Crystal	Functional	Work of adhesion W$_{adh}$ for rigid separation [J/m²]
In(101)–1L-ZrS$_3$ interface	ML-r2SCAN+rVV10	0.41
monolayer ZrS3 on MoSi2(110)	ML-r2SCAN+rVV10	1.48
AuIn$_2$(111)–1L-WS$_2$ interface	ML-r2SCAN+rVV10	0.40
monolayer MoSSe (Se side down) on Pb(100)	ML-r2SCAN+rVV10	0.38
Zn(0001)–1L-PtSe$_2$ interface	ML-r2SCAN+rVV10	0.57
monolayer WSi2N4 on NbC(100)	ML-r2SCAN+rVV10	0.43
monolayer BiOBr on Ta(111)	ML-r2SCAN+rVV10	0.83
Cu(111)–1L-WS$_2$ interface	ML-r2SCAN+rVV10	0.83
Ta$_2$Se–1L-SnS interface	ML-r2SCAN+rVV10	0.34
monolayer HfS2 on Ir(111)	ML-r2SCAN+rVV10	1.37
Ag(111)–1L-MoSe$_2$ interface	ML-r2SCAN+rVV10	0.71
monolayer Bi2Se3 on Zn(0001)	ML-r2SCAN+rVV10	0.45
Ni(111)–1L-MoSSe (S side down) interface	ML-r2SCAN+rVV10	1.48
Au(110)–1L-BiOCl interface	ML-r2SCAN+rVV10	0.44
Y(0001)–1L-BiOCl interface	ML-r2SCAN+rVV10	4.95
Ga(010)–1L-ZrNCl interface	ML-r2SCAN+rVV10	0.19
NiSi$_2$(111)–1L-PdSe$_2$ interface	ML-r2SCAN+rVV10	1.84
As(0001)–1L-h-BN interface	ML-r2SCAN+rVV10	0.24
In(001)–1L-PbI$_2$ interface	ML-r2SCAN+rVV10	0.24
Ca$_2$N–1L-MoSSe (S side down) interface	ML-r2SCAN+rVV10	1.81
monolayer WSi2N4 on TiC(100)	ML-r2SCAN+rVV10	0.40
Nb$_2$CS$_2$–1L-MoTe$_2$ interface	ML-r2SCAN+rVV10	0.36